ML-r²SCAN predicts that La₄Y₄FeCo₄Ni (P-3m1) has a predicted E_gap with SO coupling of 0.00 eV.

ML-r2SCAN+rVV10 predicts that the anti-rutile-structured Ti₂N(110)–Sn(100) interface has an interface distance d_int of 1.71 angstrom.

ML-r²SCAN predicts that Mn5Al3Ge5Os2 (Pnma) has a solar absorptance of an opaque sample of 48.4 %.

ML-r2SCAN+SOC predicts that Pb₄GeF₁₀ (Pna2₁) has a SOC-induced valence-band spin splitting of 1.21 meV.